Task: estimate the ML-r²SCAN result for Mn2PdBi2 [Imm2].
Answer: formation energy -0.2 eV per atom

Q: What does ML-r²SCAN give for the Ba2 In1 S2 Sb1(110) surface [Pnma]?
A: The surface energy σ is 0.5 J/m².